Estimates, from a fitted model

For each compound: ML-estimated mean atomic volume [Å^3]; ML-estimated melting temperature T_m [kelvin]; ML-estimated highest optical phonon frequency [cm^-1]; ML-estimated bulk modulus K [GPa]; ML-estimated Debye temperature θ_D [kelvins]
YbH5F4SN2Ni7 is 9.84 1014 1544 106 370
RbSbSeH2 is 25.2 519 1789 11.9 150
LaH6Au3C6N6S3 is 15.77 575 3242 17.3 180
Ru2SmCN is 13.35 1872 1013 201 380
BaBr3Cs is 39.6 1038 130 17.6 140
FeSrSbP2O7 (I4_1/a) is 14.24 1200 1098 60 370
Au22Rh3TiMg3 is 16.54 1244 228 154 180
Pd3Ga is 14.44 1452 222 171 300